Estimated by a model fitted to DFT

When the TiIr₃(111) (Pm3̄m)/BeO(0001)B (P6₃mc) interface is calculated with ML-predicted r2SCAN+rVV10 (remark: this method failed a lab check: work of separation), the work of separation W_sep is 1.96 J m⁻². When the CsN₃(100) (I4/mcm)/AlGaN₂(110) (Pmc2₁) [wurtzite (10-10)] interface is calculated with ML-predicted r2SCAN+rVV10, the work of separation W_sep is 0.89 J m⁻². We ran ML-predicted r2SCAN+rVV10 on the TiGe₂(010) (Fddd)/TaMoN(001) (P4/nmm) interface and found that its work of separation W_sep is 1.48 J m⁻². We ran ML-predicted r2SCAN+rVV10 on Pmmn CrSBr(001) on R-3c InBO3(10-11) and found that its work of separation W_sep is 0.26 J m⁻². We ran ML-predicted r2SCAN+rVV10 on P-31m Li2ZrF6(10-10) on Immm CsS(010) and found that its work of separation W_sep is 0.31 J m⁻². When the TaMoN(001) (P4/nmm)/Hf₂Si(001) (I4/mcm) interface is calculated with ML-predicted r2SCAN+rVV10, the work of separation W_sep is 2.88 J m⁻². When the YPt₃(100) (Pm3̄m)/InGaAs₂(112) (P4̄m2) [zincblende (110)] interface is calculated with ML-predicted r2SCAN+rVV10 (remark: this method failed a lab check: work of separation), the work of separation W_sep is 2.92 J m⁻². We ran ML-predicted r2SCAN+rVV10 on Ru(0001) on YSi(111) (CrB structure) (remark: this method has passed no lab check, and failed one on pairs that react) and found that its work of separation W_sep is 3.56 J m⁻². We ran ML-predicted r2SCAN+rVV10 on the TiSi(001) (Pnma)/SrTl(110) (Pm3̄m) interface and found that its work of separation W_sep is 1.56 J m⁻². When the La(0001) (P6₃/mmc)/NbP(101) (I4₁md) interface is calculated with ML-predicted r2SCAN+rVV10, the work of separation W_sep is 3.39 J m⁻². We ran ML-predicted r2SCAN+rVV10 on Fm-3m PbTe(100) on Pnna GeAsSe(001) and found that its work of separation W_sep is 0.29 J m⁻². When the Hf₂Si(101) (I4/mcm)/LaMg(100) (Pm3̄m) interface is calculated with ML-predicted r2SCAN+rVV10, the work of separation W_sep is 2.23 J m⁻².